67.5SiO2-24.5B2O3-7.9Li2O glass (mol%) by ML-r2SCAN+rVV10 (remark: a learned potential made the glass) → density ρ 2.12 g/cm³
Sc2GeS5 (Cmmm) by ML-r2SCAN+rVV10 (remark: without LO-TO splitting) → highest optical phonon frequency at Γ 418 cm-1
Ti31Al19Sb18Te28Se4 glass by ML-HSE06 (remark: a learned potential made the glass) → estimated band gap Eg excluding band-tail states 2.07 eV
amorphous Ge40Sb60 by an ML model of a learned potential → density ρ 5.55 g/cm³
N2O3Zr3 (Cm, No. 8) by ML-r2SCAN → ΔHf -2.87 eV/atom
Ga0.9La0.1O0.91N0.39 gate dielectric on Si by ML-r2SCAN with hybrid band edges (remark: a learned potential made the glass; this method failed a lab check) → electron injection barrier -0.28 eV
AuRhSr6 (C2/m, No. 12), (131) slab by ML-r2SCAN+rVV10 → E_surf 0.46 J m-2
C6Sn4Ta3Y6 (P-3m1, No. 164) by ML-PBEsol → electron-phonon resistivity at 300 K 27.2 μΩ·cm
arsenopyrite-type RhSb2, La_Sb center by ML-HSE06 (remark: further charges may be stable) → (0/+1) thermodynamic transition level above the valence band edge 0.03 eV
C2H9MnNO7Si2 (Cc, No. 9) by ML-r2SCAN+U+rVV10 → electron effective mass m* 0.69 m0
N2OSeSn2 (Pccn, No. 56), H_i center, in the growth that favours it most by ML-r2SCAN with HSE06 band edges (remark: further charges may be stable) → formation energy with the Fermi level at midgap 1.09 eV
amorphous Sb32Te68 by ML-r2SCAN+D3 (remark: a learned potential made the glass) → energy of formation 0.01 eV/atom